These calculated values have been blurred a little, so none is exact

- monoclinic ZrO2 (space group P21/c), Ge on Zr's site next to La on Zr's site: approximate HSE06 hybrid DFT E(0/-) - E_VBM 1.09 eV
- cubic Y2O3 (space group Ia-3), Hf on Y's site: approximate HSE06 hybrid DFT E(+/0) - E_VBM 5.04 eV
- AlN, Al vacancy adjacent to an O-for-N substitution: approximate HSE06 hybrid DFT E(-/2-) - E_VBM 2.5 eV
- alpha-Al2O3 (space group R-3c), Ga on Al's site next to La on Al's site: approximate HSE06 hybrid DFT E(2+/+) - E_VBM 0.49 eV
- monoclinic Ga2O3, Mg-for-Ga substitution adjacent to a Fe-for-Ga substitution: approximate HSE06 hybrid DFT E(0/-) - E_VBM 1.8 eV
- molybdenite (MoS2) (space group P6_3/mmc, #194), O-for-S substitution adjacent to a C-for-S substitution: approximate HSE06 hybrid DFT (remark: C_S–O_S(0) has its parts in two layers; C_S–O_S(-1) has its parts in two layers) E(0/-) - E_VBM 0.71 eV
- C (space group Fd-3m), As on C's site next to N on C's site: approximate HSE06 hybrid DFT E(+/0) - E_VBM 3.05 eV
- GaN, Ca-for-Ga substitution adjacent to a Be-for-Ga substitution: approximate HSE06 hybrid DFT E(0/-) - E_VBM 0.84 eV
- 4H-SiC (space group P6_3mc, #186), C vacancy adjacent to antisite Si on the C sublattice: approximate HSE06 hybrid DFT (remark: Si_C–v_C can rearrange into a lower defect) E(2+/+) - E_VBM 1.08 eV
- InP, In vacancy adjacent to antisite P on the In sublattice: approximate HSE06 hybrid DFT (remark: P_In–v_In can rearrange into a lower defect) E(0/-) - E_VBM 0.32 eV
- ZrHfO4 (space group Pc, #7), H interstitial adjacent to an Y-for-Zr substitution, long-range-ordered alloy: approximate HSE06 hybrid DFT E(+/0) - E_VBM 0.42 eV
- monoclinic HfO2 (space group P2_1/c, #14), Sn-for-Hf substitution adjacent to an In-for-Hf substitution: approximate HSE06 hybrid DFT E(-/3-) - E_VBM 4.45 eV
- ZnO, Sn-for-Zn substitution adjacent to a Cu-for-Zn substitution: approximate HSE06 hybrid DFT E(2+/+) - E_VBM 1.69 eV
- alpha-quartz SiO2 (space group P3_221, #154), O vacancy adjacent to an Al-for-Si substitution: approximate HSE06 hybrid DFT E(+/-) - E_VBM 4.07 eV
- Si2N2O (space group Cmc21), F on O's site next to a vacancy of N: approximate HSE06 hybrid DFT (remark: F_O–v_N(+4) may not be converged; F_O–v_N can rearrange into a lower defect; at or just beyond a band edge in HSE06) E(4+/2+) - E_VBM 0.45 eV
- Si, substitutional Bi adjacent to substitutional Au: approximate HSE06 hybrid DFT E(+/0) - E_VBM 0.35 eV